Values estimated by a neural network for possibly hypothetical materials (not simulated directly).

With ML-r²SCAN+rVV10, we obtain for Fr4Te16Mo3As3 (P3m1) (temperature: 300) an isotopically pure average lattice thermal conductivity at room temperature (r2SCAN, BTE) of 0.37 W/m-K.
Calculations on interstitial cobalt diffusion in Zr12Co3Mo3N16 (Fd-3m) (path: the easiest) with ML-r²SCAN on a learned potential's paths yield a diffusion barrier of 1.59 eV.
With ML-r²SCAN, we obtain for Y2Se2S (Cmcm) (at 300 K) a κ_lat without phonon-isotope scattering of 2.37 W/m-K.
With ML-HSE, we obtain for Cs2RhF6 (P-3m1) a clamped-ion dielectric permittivity ε(∞) of 2.38.
Calculations on Ge on Sn's site in Cd2SnGeP4 (I-4) (in the growth that favours it most) with ML-r²SCAN+rVV10 with HSE06 band edges (remark: further charges may be stable) yield a formation energy for EF in the middle of the band gap of 0.01 eV.
Calculations on BaRh2GeAs (I4mm) with ML-r²SCAN yield a plasma frequency of 3.44 eV.
Calculations on Ti/Zn site exchange in zinc orthotitanate (R-3) (charge: 0) with ML-r²SCAN yield a total energy change on exchanging the positions of two nearby atoms of 1.64 eV.
Calculations on NdHoMnGe4Ru3 (Cm) with ML-r²SCAN yield a shear modulus μ of 63 GPa.
With ML-r²SCAN+rVV10, we obtain for the (011) surface of Ra2InSbS5 (Pnma) an ionisation energy of 4.75 eV.
Calculations on Ba5In2Sb6 (Pbam) with ML-r²SCAN+rVV10 yield an estimated bandgap energy of 0.22 eV.
With ML-r²SCAN, we obtain for Si(111) covered by Sc5Sn3, with segregated Ag an interfacial energy σ of 0.36 J/m².
Calculations on Ca2MgTiO5 (P1) with ML-r²SCAN yield a ΔEf of -3.26 eV atom⁻¹.
Calculations on the (102) surface of ZnGa2SiO6 (Pbcm) with ML-r²SCAN yield an ionisation energy of 7.21 eV.
With ML-r²SCAN, we obtain for Ti7Pd9Sb9 (C2) a plasma frequency of 1.00 eV.
Calculations on LiTi3O4 (C2/m) with ML-r²SCAN yield an estimated bandgap energy of 0.00 eV.
With ML-HSE, we obtain for La2Ru2GeSi (P4mm) an estimated bandgap energy of 0.00 eV.